Surrogate-model predictions

When interstitial K paired with a single O interstitial at nearest-neighbour distance in HfO2 (space group Pca21) is calculated with ML-estimated HSE06 (remark: shallow levels aren't counted), the transition level above valence band (+1/-1) is 2.07 eV. When Cl on C's site next to Cr on Si's site in 4H-SiC is calculated with surrogate HSE06 (remark: shallow levels aren't counted), the 0/-1 thermodynamic level (from VBM) is 2.63 eV.